{"formula": "LaAg(SO4)2", "sg": "P-1", "case": "(001) face", "xc": "ML-DFT (r2SCAN)", "surface energy [J/m2]": 0.3}
{"formula": "a-Hf-La-Al-Si-O (cation ratio Hf:La:Al:Si = 32:29:24:15)", "xc": "ML-r2SCAN+rVV10", "remark": "a learned potential made the glass", "density [g/cm³]": 6.1}
{"formula": "a-Si-Al-Ca-B-O (cation ratio Si:Al:Ca:B = 62:18:12:8)", "xc": "ML-r2SCAN+rVV10", "remark": "a learned potential made the glass", "density [g/cm³]": 2.4}
{"formula": "AlLa on amorphous ZrO2", "xc": "ML-DFT (r2SCAN)", "remark": "a learned potential made the glass; this method failed a lab check", "effective work function [eV]": 3.6}